Machine-learning estimates, not calculations

[ML-predicted hybrid DFT (HSE06)] cuprite (Cu2O), S_{O}–Ni_{i} center: binding energy (positive if they attract) (S_O(0) + Ni_i(+1) → S_O–Ni_i(+1)) = 0.17 eV
[estimated hybrid DFT (HSE06)] diamond cubic Si (No. 227), pair made of substitutional boron and vanadium at an interstitial site: binding energy (positive if they attract) (Fermi level at the conduction band's bottom) = 0.4 eV